These calculated values have been blurred a little, so none is exact

[approximate HSE06] Hf0.5Zr0.5O2 in hafnia's polar orthorhombic form, with Hf and Zr in alternate (001) planes, nearest-neighbour pair of substitutional W on the Hf site and C at a site normally held by O: CBM-referenced depth of ε(0/-1) = 1.04 eV